ML-DFT-r2SCAN gives a V_Zn^{×} center in Be3Zn2Te5 (P21) (Zn-rich regime) a defect formation energy of 2.38 eV.
ML-r²SCAN+rVV10 with HSE06 band edges predicts that the P63/mmc BN(0001)/R-3m CuGaO2(01-12) heterojunction has a barrier height for holes going from BN to CuGaO2 of -1.08 eV.
an ML model of the study of a defect (r²SCAN+rVV10, against HSE06's band edges) gives a H_i center in Ca3Si2As4 (P21/c) (remark: further charges may be stable) a defect formation energy E_f (EF at midgap, most favorable chemical potentials) of 1.42 eV.
ML-r²SCAN+rVV10 with HSE06 band edges predicts that P6/mmm YSi2(10-10) on Cmc21 Mg2PN3(100) (remark: this method failed a lab check) has an n-type barrier height of 3.02 eV.
ML-r²SCAN+rVV10 gives Ag2IF(H2O) (2L) (remark: this method failed a lab check) an ideal work of separation of 0.568 J/m².
ML-DFT-r2SCAN predicts that AlCo4La (Cmmm) has a ħω_p of 3.33 eV.
ML-DFT-r2SCAN predicts that IrRh2Co (I-4m2) has a shear elastic modulus of 148 GPa.
ML-r²SCAN+rVV10 predicts that amorphous In42Ga34Zn24 oxide (remark: a learned potential made the glass) has a Young's modulus of 105 GPa.
ML-DFT-r2SCAN predicts that Al8SnSb6Te (F-43m) has a shear elastic modulus of 28.9 GPa.
ML-r²SCAN with HSE06 band edges predicts that a Zr_Na center in ErNaTe2 (R-3m) (Δμ at the growth limit of lowest defect ΔHf) (remark: further charges may be stable) has a ΔHf (EF = E_VBM + Eg/2) of -0.33 eV.
ML-DFT-r2SCAN predicts that SrNi3B2MoOs2 (Fddd) has a shear elastic modulus of 87 GPa.
ML-r²SCAN+rVV10 with HSE06 band edges predicts that a Fm-3m Cu(100) contact to P-3m1 La2O3(0001) (remark: this method failed a lab check) has an n-type barrier height of 2.02 eV.